These calculated values have been blurred a little, so none is exact

approximate HSE run on 4H-SiC, Cl_C–N_i center (remark: N_i can rearrange into a lower defect) finished: binding energy Eb (energy released on pairing) for Cl_C^{+1} + N_i^{-1} ⇌ (Cl_C–N_i)^{0} = 2.78 eV
approximate HSE run on α-quartz SiO2, S_O–Zr_Si center finished: binding energy Eb (energy released on pairing) for S_O^{0} + Zr_Si^{0} ⇌ (S_O–Zr_Si)^{0} = 0.1 eV
approximate HSE run on HfO2 [Pca21], Al on Hf's site next to Mg on Hf's site (remark: the host may rearrange around Al_Hf–Mg_Hf(0); the host may rearrange around Mg_Hf(0)) finished: binding energy Eb (energy released on pairing) for neutral pair from neutral constituents = 1.32 eV
approximate HSE run on sapphire (Al2O3), Cl_O–Va_O center finished: binding energy Eb (energy released on pairing) for Cl_O^{+1} + Va_O^{0} ⇌ (Cl_O–Va_O)^{+1} = 0.19 eV
approximate HSE run on monoclinic HfZrO4 [Pc], O_i–O_i center, alloy in an ordered configuration (remark: the host may rearrange around O_i–O_i(+4); O_i–O_i(+4) may not be converged; the host may rearrange around O_i(+2)) finished: binding energy Eb (energy released on pairing) for Fermi level at the host's own trapped hole's level = -0.11 eV
approximate HSE run on Si-I, Al_Si–P_Si center finished: binding energy Eb (energy released on pairing) for Al_Si^{-1} + P_Si^{+1} ⇌ (Al_Si–P_Si)^{0} = 0.53 eV
approximate HSE run on wurtzite GaN [P6_3mc], B_Ga–Be_i center finished: (+2/0) CTL below the CBM = 0.16 eV
approximate HSE run on monoclinic ZrO2 [P2_1/c], Ca_Zr–N_O center (remark: the host may rearrange around Ca_Zr–N_O(0); Ca_Zr–N_O(-1) has rearranged away from the named sites; the host may rearrange around Ca_Zr–N_O(-1)) finished: (0/-1) CTL above the VBM = 2.48 eV